crystal	symmetry	functional	remark	result
MgZn9FeCo3Ni5	P-3m1	ML-DFT-r2SCAN	-	estimated energy gap 0.0 eV
Cmcm CaAg(010) on Cmcm BaPd(010)	-	ML-r2SCAN+rVV10	this method failed a lab check	work of interfacial separation 0.8 J m⁻²